Estimates for ideal, clean interfaces

| Compound | Functional | Remark | Work of separation [J/m²] |
|---|---|---|---|
| Pm-3m Fe4N(100) on C2/m Hf2Te(001) | ML-predicted r2SCAN+rVV10 | - | 2.35 |
| monoclinic TaSb₂(001) on a β′-NbRu(101) substrate | ML-predicted r2SCAN+rVV10 | - | 3.81 |
| F-43m VFeSb(110) on P4mm PbTiO3(100) | ML-predicted r2SCAN+rVV10 | - | 1.61 |
| α-Pt₂Si(101) on a cubic RbI(100) substrate | ML-predicted r2SCAN+rVV10 | this method failed a lab check: work of separation | 0.57 |
| tetragonal MoSi₂(001) on a tetragonal MnAl(001) substrate | ML-predicted r2SCAN+rVV10 | - | 3.85 |
| Ruddlesden-Popper Ba₂ZrS₄(001) on a tetragonal WO₃(001) substrate | ML-predicted r2SCAN+rVV10 | - | 0.36 |
| Mg(0001) on Ga2O3(100) (β-gallia structure) | ML-predicted r2SCAN+rVV10 | this method failed a lab check: a work of adhesion's change between two substrates | 0.72 |
| orthorhombic TiSi(001) on a hexagonal Sr(101̄0) substrate | ML-predicted r2SCAN+rVV10 | - | 1.5 |
| cubic HfRu(100) on a pyrite-type CuS₂(100) substrate | ML-predicted r2SCAN+rVV10 | - | 4.63 |
| tetragonal Ta₄N₅(001) on a cubic AgSbF₆(100) substrate | ML-predicted r2SCAN+rVV10 | this method failed a lab check: work of separation | 2.77 |
| orthorhombic Ni₂Ge(100) on a tetragonal Tb₂O₂Te(102) substrate | ML-predicted r2SCAN+rVV10 | this method failed a lab check: work of separation | 1.49 |
| cubic CaO(100) on a hexagonal GaN(112̄0) substrate | ML-predicted r2SCAN+rVV10 | - | 0.83 |
| tetragonal ZrO₂(001) on a tetragonal BaZrN₂(001) substrate | ML-predicted r2SCAN+rVV10 | - | 0.7 |
| monoclinic As₂Se₃(010) on a stannite Cu₂CdGeTe₄(110) substrate | ML-predicted r2SCAN+rVV10 | - | 0.41 |
| Imma BaAg2(011) on I4/m Nb5Te4(110) | ML-predicted r2SCAN+rVV10 | - | 0.87 |
| CsCl-type NdZn(100) on an orthorhombic Sn₂S₃(001) substrate | ML-predicted r2SCAN+rVV10 | this method failed a lab check: work of separation | 3.32 |